Formula & Functional & Shortest distance across the interface [Å] \\
\hline
P2$_{1}$/c HfO$_{2}$(11$\bar{1}$) on an I4/mmm La$_{2}$BiO$_{2}$(103) substrate & ML-r2SCAN+rVV10 & 2.0 \\
P-31m Ta2N(10-10) on Pmmn Ag3Sn(001) & ML-r2SCAN+rVV10 & 2.5 \\
R$\bar{3}$m PdCoO$_{2}$(01$\bar{1}$2) on a P4$_{2}$/mnm ZnSb$_{2}$O$_{6}$(101) substrate, fit 2 & ML-r2SCAN+rVV10 & 1.8 \\
I4/mcm TiSb$_{2}$(110) on a Fm$\bar{3}$m MgSe(100) substrate & ML-r2SCAN+rVV10 & 2.9 \\
Fm$\bar{3}$m SnTe(100) on an I4mm BaSrTi$_{2}$O$_{6}$(100) [perovskite (110)] substrate & ML-r2SCAN+rVV10 & 2.2 \\
Fm$\bar{3}$m TiN(100) on an I4/mmm Pt$_{2}$Si(100) substrate & ML-r2SCAN+rVV10 & 2.4 \\
C2/c LuNbO$_{4}$(110) on a P4$_{1}$2$_{1}$2 TeO$_{2}$(110) substrate, fit 2 & ML-r2SCAN+rVV10 & 2.1 \\
P4$_{2}$/mnm RuO$_{2}$(110) on a P$\bar{6}$m2 ZrTe(11$\bar{2}$0) substrate, fit 3 & ML-r2SCAN+rVV10 & 1.9 \\